Machine-learning estimates for possibly hypothetical materials

Formula	Space group	Theory	Interband contribution to ε2 at 1 eV
LiAu13	Fm-3c	ML-r2SCAN meta-GGA	10
ZnFeAl5	P4/mmm	ML-r2SCAN meta-GGA	43
Ba4Y2Mg9Tl9	R-3m	ML-r2SCAN meta-GGA	35
Mn7In3C2	Cmmm	ML-r²SCAN+rVV10	29
Cu2ScO6	P-31m	ML-r²SCAN+U	6
Pd4Au3Sb2	C2/m	ML-r2SCAN meta-GGA	32
Pd8AuGa2	Immm	ML-r2SCAN meta-GGA	43
ScAg5Al7	Imm2	ML-r2SCAN meta-GGA	40
Np2BPd3Ge4	P-4m2	ML-r2SCAN meta-GGA	33
La2Mg4NiCo	Amm2	ML-r2SCAN meta-GGA	32
Hf2TaNbC4	P2/m	ML-r2SCAN meta-GGA	10
Ba10AsSe3I3Br4	P-31m	ML-r²SCAN+rVV10	2.2